Rough figures, taken from calculations and perturbed at random

monoclinic HfO2 [P21/c], C on O's site next to Zr on Hf's site
functional: approximate HSE06
E(1+/3+) - E_VBM: 2.94 eV